Machine-learning estimates, not calculations

Compound; Symmetry; System; Functional; Binding energy (positive if they attract) (between neutral defects) [eV]
beta-Si3N4; P63/m; Al on Si's site next to Sn on Si's site; estimated HSE06; 0